Crystal  Method  Remark  Schottky barrier Φ_n [eV]
cubic ZrRh₃(100)/cubic chromium nitride (100)  ML-r²SCAN+rVV10 with HSE06 band edges  this method failed a lab check  0.4
α-Ti₂Se(100)/hexagonal SrTa₄O₁₁(112̄0)  ML-r²SCAN+rVV10 with HSE06 band edges  this method failed a lab check  0.6
trigonal titanium diselenide (0001)/orthorhombic AlInN₂(010) [wurtzite (10-10)]  ML-r²SCAN+rVV10 with HSE06 band edges  this method failed a lab check  1.6
P6/mmm SrPd5(11-21) on Fm-3m ScN(100)  ML-r²SCAN+rVV10 with HSE06 band edges  this method failed a lab check  0.2
P-6m2 TaN(11-20) on C2/c LaNbO4(110)  ML-r²SCAN+rVV10 with HSE06 band edges  this method failed a lab check  0.9
hexagonal beryllium(0001)/cubic strontium titanate (100), lattice match 2  ML-r²SCAN+rVV10 with HSE06 band edges  this method failed a lab check  0.4
Cmcm TaB(010) on P3221 SiO2(10-10)  ML-r²SCAN+rVV10 with HSE06 band edges  this method failed a lab check  3.0
hexagonal AuSn(101̄0)/cubic barium stannate (100)  ML-r²SCAN+rVV10 with HSE06 band edges  this method failed a lab check  -0.2
fcc aluminum(100)/tetragonal lead titanate (210)  ML-r²SCAN+rVV10 with HSE06 band edges  this method failed a lab check  0.3
fcc rhodium(100)/orthorhombic Sr₂SnS₄(100)  ML-r²SCAN+rVV10 with HSE06 band edges  this method failed a lab check  1.1
cubic LaZn(110)/rhombohedral bismuth selenide (0001)  ML-r²SCAN+rVV10 with HSE06 band edges  this method failed a lab check  -0.6
orthorhombic hafnium monosilicide (110)/rhombohedral indium monoselenide (0001)  ML-r²SCAN+rVV10 with HSE06 band edges  this method failed a lab check  0.1
bcc niobium(100)/cubic gallium arsenide (110)  ML-r²SCAN+rVV10 with HSE06 band edges  this method failed a lab check  0.8
delafossite PtCoO₂(011̄2)/tetragonal Ba₂TiSi₂O₈(100)  ML-r²SCAN+rVV10 with HSE06 band edges  this method failed a lab check  1.9
trigonal hafnium ditelluride (0001)/tetragonal barium molybdate (001), lattice match 2  ML-r²SCAN+rVV10 with HSE06 band edges  this method failed a lab check  2.4
B2 HoMg(110)/tetragonal CdZnTe₂(100) [zincblende (110)]  ML-r²SCAN+rVV10 with HSE06 band edges  this method failed a lab check; 4f levels left out  0.3
P42/mnm CrO2(100) on C2/m Ga2O3(100), fit 2  ML-r²SCAN+rVV10 with HSE06 band edges  this method failed a lab check  2.7
tetragonal Zr₅Te₄(100)/tetragonal lanthanum oxytelluride (103)  ML-r²SCAN+rVV10 with HSE06 band edges  this method failed a lab check  1.1
tetragonal Mn₃Ga(001)/rhombohedral KYS₂(101̄4)  ML-r²SCAN+rVV10 with HSE06 band edges  this method failed a lab check  0.6
I4/m Ti5Te4(110) on P-4m2 AlGaAs2(100) [zincblende (110)]  ML-r²SCAN+rVV10 with HSE06 band edges  this method failed a lab check  0.9
α2-Ti₃Al(0001)/cubic carbon(100)  ML-r²SCAN+rVV10 with HSE06 band edges  this method failed a lab check  4.1
bcc potassium(110)/6H silicon carbide (101̄0)  ML-r²SCAN+rVV10 with HSE06 band edges  this method failed a lab check  1.8
hexagonal magnesium(101̄0)/4H-CdBr₂(0001) [4H polytype]  ML-r²SCAN+rVV10 with HSE06 band edges  this method failed a lab check  0.0
L10 NbIr(110)/rhombohedral bismuth telluride (0001)  ML-r²SCAN+rVV10 with HSE06 band edges  this method failed a lab check  -0.6
P-3m1 Ta2C(0001) on I4/mcm KN3(001)  ML-r²SCAN+rVV10 with HSE06 band edges  this method failed a lab check  3.1
cubic YPd₃(100)/tetragonal manganese dioxide (110)  ML-r²SCAN+rVV10 with HSE06 band edges  this method failed a lab check  0.2
P63/mcm Nb5N6(10-12) on P-43m Cu3TaS4(110)  ML-r²SCAN+rVV10 with HSE06 band edges  this method failed a lab check  1.1
tetragonal CuAu(101)/MoSi2-type OsAl₂(001)  ML-r²SCAN+rVV10 with HSE06 band edges  this method failed a lab check  0.5
body-centered tetragonal indium(101)/skutterudite iridium triarsenide (100)  ML-r²SCAN+rVV10 with HSE06 band edges  this method failed a lab check  1.0
B2 HoMg(110)/trigonal BaMg₂Sb₂(0001)  ML-r²SCAN+rVV10 with HSE06 band edges  this method failed a lab check; 4f levels left out  0.2
orthorhombic Pd₂B(010)/tetragonal AgYTe₂(001)  ML-r²SCAN+rVV10 with HSE06 band edges  this method failed a lab check  0.7
rhombohedral PdCoO₂(0001)/α-Mg₃Sb₂(0001)  ML-r²SCAN+rVV10 with HSE06 band edges  this method failed a lab check  -0.1